formula	symmetry	method	remark	result
orthorhombic K2CuFe2(SH)S3	Aem2	ML-rev-vdW-DF2	-	formation energy -0.70 eV/atom
cubic ZrC53	F-43m	ML-HSE06	-	predicted bandgap 3.40 eV
orthorhombic CaNiGa4	Cmcm	ML-r2SCAN	-	predicted bandgap 0.00 eV
a-PbO-ZrO2 (41 mol% ZrO2, balance PbO)	-	ML-r²SCAN+rVV10	a learned potential made the glass	formation energy relative to the pure elements -2.42 eV/atom